Al3YO6 (space group P-1, #2), point defect Y(Al)
functional: ML-r2SCAN, against HSE06's band edges
depth ΔE of the deepest defect level from the closer of E_c and E_v: 0.9 eV

Cd4Au13La6 (space group Im-3m, #229)
functional: ML-DFT-r2SCAN
elastic anisotropy (universal index): 0.19

MnBi2YO6 (space group P1, #1)
functional: ML-r2SCAN+U
m_dh*: 4 m0

Cr6La6P16S (space group R3m, #160)
functional: ML-DFT-r2SCAN
magnetization M: 0.00 μB/atom